AlCu6MoF16 [P2] / ML-r2SCAN / Poisson coefficient 0.36